Machine-learning estimates, not calculations

estimated DFT-HSE06 run on wurtzite gallium nitride, interstitial vanadium next to a substitutional Li impurity at the Ga site (remark: shallow levels aren't counted) finished: transition level ε(0/+) measured down from the CBM = 0.8 eV